# ML estimates for possibly hypothetical materials

[ML-r2SCAN] VCo2Be [Fm-3m, No. 225]: energy of formation = -0.2 eV/atom
[ML-HSEsol] Ca3Si3Bi2As4 [P3121, No. 152]: energy of formation = -0.6 eV/atom